A fitted model's guesses (not first-principles results):

Calculations on La2RuIr3As4 (P-4m2) with ML-r²SCAN yield a universal anisotropy index of 0.08.
With ML-r²SCAN, we obtain for orthorhombic ScP2 (#62) a universal anisotropy index of 0.4.
With ML-r²SCAN, we obtain for orthorhombic Sr6MgZn6Re5Ru (#65) a universal anisotropy index of 0.8.
With ML-r²SCAN, we obtain for In4CaRh (P4/mmm) a universal anisotropy index of 0.3.
With ML-r²SCAN, we obtain for monoclinic Ba8Sr2Ca (#12) a universal anisotropy index of 2.4.
With ML-r²SCAN, we obtain for tetragonal Re2Al3Si (#99) a universal anisotropy index of 0.5.
With ML-r²SCAN, we obtain for cubic LuNi4Pd (#216) a universal anisotropy index of 0.04.
Calculations on monoclinic Sr6Zr3Sc21Sn5 (#13) with ML-r²SCAN yield a universal anisotropy index of 0.5.
With ML-r²SCAN, we obtain for Co3Zn7 (C2/m) a universal anisotropy index of 2.6.
With ML-r²SCAN, we obtain for tetragonal LaRu9Si4 (#140) a universal anisotropy index of 0.21.
With ML-r²SCAN, we obtain for hexagonal Sc2Rh3Si (#194) a universal anisotropy index of 1.2.
Calculations on tetragonal SrNiOS (#129) with ML-r²SCAN yield a universal anisotropy index of 1.8.